Sc5Rh6Cu (space group Immm) was studied in ML-r²SCAN, where its interband contribution to ε2 at 1 eV equals 40.
Ce6MgTl2Si4Pd4 (space group I4/mmm) was studied in ML-r²SCAN, where its interband contribution to ε2 at 1 eV equals 31.
Within ML-r²SCAN, Sc3Ir2Sn3 (space group P-62m) is found to have an interband contribution to ε2 at 1 eV of 46.
CaLaCo2Ga (space group Imm2) was studied in ML-r²SCAN, where its interband contribution to ε2 at 1 eV equals 32.